Rough figures, taken from calculations and perturbed at random.

Approximate r2SCAN puts the work of adhesion Wad for rigid separation for largely disordered CaNi on amorphous Al2O3 with 7 O/nm² between them (remark: a learned potential made the glass) at 2.34 J m⁻².
Within the approximate r2SCAN+rVV10 approximation, the work of adhesion W_adh for rigid separation for monolayer ZrS₃ contacted by Ti(11-20) (remark: the sheet didn't stay whole) takes the value 6.5 J m⁻².
The approximate r2SCAN number for the work of adhesion Wad for rigid separation of amorphous ZrO₂ with a crystalline Mo₃Ta metal gate (remark: a learned potential made the glass) is 3.4 J m⁻².
At the approximate r2SCAN level, the work of adhesion Wad for rigid separation for AuTi on amorphous HfSiO4 (remark: a learned potential made the glass) is about 1.56 J m⁻².
Next is amorphous SiO₂ with a W₃Mo metal gate (remark: a learned potential made the glass), where approximate r2SCAN puts the work of adhesion Wad for rigid separation at about 2.06 J m⁻².
As for Sb3Mo on amorphous ZrO2 (remark: a learned potential made the glass), the work of adhesion Wad for rigid separation with approximate r2SCAN comes out at about 0.11 J m⁻².
Next is amorphous Al₂O₃ with a Ga₃La metal gate (remark: a learned potential made the glass), where approximate r2SCAN puts the work of adhesion Wad for rigid separation at about 1.58 J m⁻².
The approximate r2SCAN result for the work of adhesion Wad for rigid separation of amorphous HfSiO₄ with a crystalline Cu metal gate, with 7 O/nm² at the interface (remark: a learned potential made the glass) is 1.47 J m⁻².
The approximate r2SCAN value of the work of adhesion Wad for rigid separation for amorphous ZrO₂ with a V₃Co metal gate (remark: a learned potential made the glass) is 3.52 J m⁻².
For a system consisting of monolayer GaS contacted by Ti(0001) (remark: the sheet didn't stay whole), the approximate r2SCAN+rVV10 work of adhesion W_adh for rigid separation is 6.42 J m⁻².
Based on approximate r2SCAN, the work of adhesion Wad for rigid separation for amorphous Al₂O₃ with a crystalline IrNi metal gate, with 2 O/nm² at the interface (remark: a learned potential made the glass) is estimated at 1.3 J m⁻².
We consider amorphous ZrO₂ with a crystalline VN metal gate, with 2 O/nm² at the interface (remark: a learned potential made the glass), for which the approximate r2SCAN work of adhesion Wad for rigid separation is 3.0 J m⁻².
The work of adhesion Wad for rigid separation that approximate r2SCAN assigns to amorphous SiO₂ with a Pt₃Sr metal gate (remark: a learned potential made the glass) is 1.36 J m⁻².
